Machine-learning estimates, not calculations

ML-estimated r2SCAN run on C, Ti substituting C and migrating via a C vacancy in the -2 charge state, diamond-cubic finished: activation energy for migration = 7.9 eV
estimated r2SCAN run on ZrO2, interstitial Mn in the +1 charge state, tetragonal finished: hopping barrier for long-range diffusion = 2.07 eV
ML-HSE06 run on rutile germanium dioxide, interstitial vanadium diffusion, +1 charge state finished: migration barrier = 1.3 eV
surrogate HSE06 run on ZnO, +2 state of He(i), wurtzite finished: migration barrier = 1.13 eV
ML-estimated r2SCAN run on ZnTe, Cr interstitial carrying total charge +1, zinc-blende finished: long-range migration barrier = 0.35 eV
estimated HSE06 run on LaAlO3 [R-3c], Mn migration by the interstitial mechanism, rhombohedral, charge 0 finished: migration energy = 1.23 eV
ML-estimated HSE06 run on ZnSe [F-43m], vacancy-mediated Mo_Zn (V_Zn partner) in the -1 charge state, zinc-blende finished: energy barrier for diffusion (excluding formation) = 1.76 eV
estimated r2SCAN run on WC-type TaN, Y(Ta) diffusing via V(Ta) finished: migration energy = 3.9 eV
ML-estimated r2SCAN run on SiC, Nb on the C site paired with a C vacancy in the -1 charge state, 4H finished: migration barrier = 4.79 eV
ML-r2SCAN run on garnet Y3Al5O12, interstitial Ge atoms carrying total charge +2 finished: kinetic barrier to long-range diffusion = 1.01 eV
surrogate r2SCAN run on SnO, interstitially diffusing Ge, q = +2, tetragonal finished: kinetic barrier to long-range diffusion = 0.86 eV
ML-r2SCAN run on anatase TiO2, Ge in interstitial configuration with charge +2 finished: hopping barrier for long-range diffusion = 1.08 eV